These calculated values have been blurred a little, so none is exact.

If you need the segregation free energy at grain boundaries (ΔF_seg) for W alloyed with Bi (T = 600 K), approximate DFT-r2SCAN gives about -2.56 eV.
For the Zn-Zn pair (Zn_Ga–Zn_Ga) in GaSb, approximate DFT-HSE06 gives the complex binding energy (neutral pair from neutral constituents, positive = bound) as about -0.60 eV.
The approximate DFT-r2SCAN value of the ΔE for solute transfer (bulk GaN → bulk Al0.25Ga0.75N) for Al- or Ga-site Cd at the Al0.25Ga0.75N-on-GaN(0001) interface (sheet concentration of 2.85×10¹⁴ atoms/cm²) is about -0.13 eV.
The approximate r2SCAN with HSE06 band edges value of the hole barrier height for amorphous Al2O3 with a crystalline Ru3Os metal gate (remark: a learned potential made the glass; doubtful) is 3.8 eV.
The approximate DFT-HSE06 complex binding energy (neutral pair from neutral constituents, positive = bound) for the vacancy-Sc pair (V_N–Sc_Al) in AlN is 0.49 eV.
